# Machine-learning estimates for real and hypothetical materials (not first-principles results)

[ML-r²SCAN+rVV10] Pa₃AsSe₃S₃ (space group P1, #1), temperature: 300: directionally averaged lattice thermal conductivity κ_l at room temperature for a monoisotopic composition (Peierls–Boltzmann equation, r2SCAN) = 2.99 W/m-K